# Output of a DFT surrogate for real and hypothetical materials (not calculations)

C4H2BrIN2 (Pnma) / ML-r²SCAN+rVV10 / electron density of states mass: 5 m_e
Hf4Nb2V3Ga2Pt5 (Pm) / ML-r²SCAN / reflectance (650 nm): 55 %
BaMg2PtAl (I4mm) / ML-r²SCAN / elastic constant (C44): 22 GPa
Ca8Al4Ga3Pt12Rh6 (Immm) / ML-r²SCAN / interband ε2 (0.5 eV): 73
ScRuRhAs2 (I-4m2) / ML-r²SCAN / mean interband ε2 from 800 to 2500 nm: 28
Pt2AlTe (F-43m) / ML-r²SCAN / cohesive energy: 4.7 eV/atom
V3Zn (Pm-3n), neutral vanadium vacancy, vanadium chemical potential at its upper limit / ML-r²SCAN / change of net moment: 2.0 μB
LaW4Cu2Al (P-3m1) / ML-r²SCAN / absorption of a small sphere in water (400 to 700 nm): 12 μm²/μm³